Neural-network predictions for known or invented materials (not simulated directly).

We ran ML-HSE06 with spin–orbit coupling on In0.4375Al0.5625As/Hg0.25Zn0.5Cd0.25Se on InP(001) and found that its predicted bandgap of Hg$_{0.25}$Zn$_{0.5}$Cd$_{0.25}$Se is 1.21 eV.
We ran ML-HSE06 with spin–orbit coupling on the interface of Al$_{0.125}$Ga$_{0.875}$Sb with GaAs$_{0.5}$Sb$_{0.5}$ on a (001) AlAs$_{0.0625}$Sb$_{0.9375}$ substrate and found that its predicted bandgap of GaAs$_{0.5}$Sb$_{0.5}$ is 0.285 eV.
When Cd0.75Mg0.25S/Si0.78125Ge0.125Sn0.09375 on Si0.1875Ge0.8125(001) is calculated with ML-HSE06 with spin–orbit coupling, the predicted bandgap of Si$_{0.78125}$Ge$_{0.125}$Sn$_{0.09375}$ is 0.85 eV.
When the interface of Hg$_{0.25}$Zn$_{0.75}$S$_{0.9375}$Te$_{0.0625}$ with In$_{0.3125}$Ga$_{0.6875}$As$_{0.9375}$P$_{0.0625}$ on a (110) GaAs substrate is calculated with ML-HSE06 with spin–orbit coupling, the predicted bandgap of In$_{0.3125}$Ga$_{0.6875}$As$_{0.9375}$P$_{0.0625}$ is 0.96 eV.
When the interface of Zn$_{0.4375}$Cd$_{0.5625}$Se with In$_{0.0625}$Al$_{0.5625}$Ga$_{0.375}$As on a (001) InP substrate is calculated with ML-HSE06 with spin–orbit coupling, the predicted bandgap of In$_{0.0625}$Al$_{0.5625}$Ga$_{0.375}$As is 1.55 eV.
We ran ML-HSE06 with spin–orbit coupling on the interface of GaAs$_{0.25}$Sb$_{0.75}$ with Al$_{0.4375}$Ga$_{0.5625}$As$_{0.1875}$Sb$_{0.8125}$ on a (001) InP substrate and found that its predicted bandgap of Al$_{0.4375}$Ga$_{0.5625}$As$_{0.1875}$Sb$_{0.8125}$ is 1.10 eV.
When the interface of In$_{0.0625}$Ga$_{0.9375}$As$_{0.5625}$Sb$_{0.4375}$ with Zn$_{0.3125}$Mg$_{0.6875}$Se on a (001) GaP$_{0.75}$Sb$_{0.25}$ substrate is calculated with ML-HSE06 with spin–orbit coupling, the predicted bandgap of Zn$_{0.3125}$Mg$_{0.6875}$Se is 2.88 eV.
When the interface of GaAs$_{0.375}$P$_{0.625}$ with In$_{0.0625}$Al$_{0.9375}$P on a (001) In$_{0.125}$Ga$_{0.875}$As substrate is calculated with ML-HSE06 with spin–orbit coupling, the predicted bandgap of In$_{0.0625}$Al$_{0.9375}$P is 1.82 eV.
We ran ML-HSE06 with spin–orbit coupling on GaAs0.375Sb0.625/Al0.0625Ga0.9375As0.1875Sb0.8125 on InP(001) and found that its predicted bandgap of Al$_{0.0625}$Ga$_{0.9375}$As$_{0.1875}$Sb$_{0.8125}$ is 0.69 eV.
When the interface of GaAs$_{0.25}$Sb$_{0.75}$ with ZnS$_{0.25}$Te$_{0.75}$ on a (001) In$_{0.3125}$Ga$_{0.6875}$As substrate is calculated with ML-HSE06 with spin–orbit coupling, the predicted bandgap of ZnS$_{0.25}$Te$_{0.75}$ is 1.77 eV.
We ran ML-HSE06 with spin–orbit coupling on the interface of GaAs$_{0.9375}$P$_{0.0625}$ with Zn$_{0.8125}$Mg$_{0.1875}$S$_{0.375}$Se$_{0.625}$ on a (001) Si$_{0.5}$Ge$_{0.5}$ substrate and found that its predicted bandgap of Zn$_{0.8125}$Mg$_{0.1875}$S$_{0.375}$Se$_{0.625}$ is 2.63 eV.
When In0.625Ga0.375As/In0.125Ga0.875As0.125Sb0.875 on AlP0.1875Sb0.8125(001) is calculated with ML-HSE06 with spin–orbit coupling, the predicted bandgap of In$_{0.125}$Ga$_{0.875}$As$_{0.125}$Sb$_{0.875}$ is 0.443 eV.
When the interface of In$_{0.125}$Ga$_{0.875}$As with Al$_{0.25}$Ga$_{0.75}$As on a (001) GaAs substrate is calculated with ML-HSE06 with spin–orbit coupling, the predicted bandgap of Al$_{0.25}$Ga$_{0.75}$As is 1.62 eV.
We ran ML-HSE06 with spin–orbit coupling on the interface of GaAs$_{0.8125}$P$_{0.1875}$ with InAs$_{0.3125}$P$_{0.6875}$ on a (001) GaP substrate and found that its predicted bandgap of InAs$_{0.3125}$P$_{0.6875}$ is 0.89 eV.
We ran ML-HSE06 with spin–orbit coupling on In0.3125Al0.6875P/ZnS0.0625Se0.9375 on InP(001) and found that its predicted bandgap of ZnS$_{0.0625}$Se$_{0.9375}$ is 1.86 eV.
We ran ML-HSE06 with spin–orbit coupling on the interface of In$_{0.5}$Ga$_{0.5}$Sb with In$_{0.6875}$Al$_{0.3125}$As on a (001) InP substrate and found that its predicted bandgap of In$_{0.6875}$Al$_{0.3125}$As is 1.00 eV.